Task: estimate the ML-r²SCAN with HSE06 band edges result for the IrSn$_{2}$/Si(110) contact, with interfacial As (remark: this method failed a lab check).
Answer: n-type barrier height 0.47 eV